Rough figures, taken from calculations and perturbed at random.

The metastable transition level above valence band (+1/0) that approximate HSE06 assigns to the (H_i + O_As) complex in gallium arsenide is about -0.05 eV.
Turning to the (Fe_Ga + B_Ga) complex in gallium nitride, the approximate HSE06 binding energy (positive if they attract) (between neutral defects) amounts to 0.18 eV.
As for S on As's site next to Sn on In's site in CuAu-I ordered InGaAs2 (P-4m2, an ordered alloy), the binding energy (positive if they attract) (between neutral defects) with approximate HSE06 comes out at about -0.47 eV.
Going by approximate r2SCAN+rVV10 with HSE06 band edges, the hole barrier from the lower sheet into the upper for magnesium bromide/tin disulfide bilayer (remark: this method failed a lab check: barrier for holes) should be about 0.7 eV.
For diffusion of germanium-site oxygen via germanium vacancies in germanium (q = 0) (remark: At the lowest form or the saddle a carrier is only weakly bound, and spreads over much of the supercell), the approximate r2SCAN migration barrier (in all three dimensions) is 1.14 eV.
Turning to diffusion of arsenic-site antimony via arsenic vacancies in ordered In0.5Ga0.5As (P-4m2, ordered zinc-blende, q = +1), the approximate HSE06 top of the highest hop in which the guest moves amounts to 2.37 eV.
Checked the approximate HSE06 binding energy (positive if they attract) (between neutral defects) for the (Sn_Hf + Al_Hf) complex in monoclinic hafnium oxide (P21/c) and got about -0.29 eV.
Method: approximate r2SCAN+rVV10 with HSE06 band edges; property: hole barrier; structure: 1L α-In2Se3 (octahedral indium down) on a tungsten(111) electrode (remark: the sheet didn't stay whole; this method failed a lab check: a barrier's change between two contacts, against spectra); value: about 1.86 eV.
For reference, the approximate r2SCAN energy relative to the main interface site (as an interstitial, in the interior of In0.5Ga0.5As) for In0.5Ga0.5As on InP(001) with Cl incorporated interstitially at the interface (1.43×10¹⁴/cm²) (remark: a nearly equal site gives another shift) is -0.19 eV.
Note on SrFI/tin monosulfide bilayer (remark: this method failed a lab check: barrier for holes): hole barrier from the lower sheet into the upper with approximate r2SCAN+rVV10 with HSE06 band edges is about 2.02 eV.
The table lists the approximate r2SCAN+rVV10 work of separation for ThRh3(100) on top of germanium(100) (remark: this method failed a lab check: work of separation) as about 4.81 J/m².
Approximate r2SCAN | Te in place of Ge or Si at the interface of Ge on Si(110) (1.59×10¹⁴ per cm²) | segregation energy (from the interior of Ge) | about 0.1 eV
This section concerns the (Li_i + Sr_Hf) complex in monoclinic hafnium oxide (P21/c) (remark: at or just beyond a band edge in HSE06), whose transition level below conduction band (-1/-2) in approximate PBE0 is about 0.44 eV.
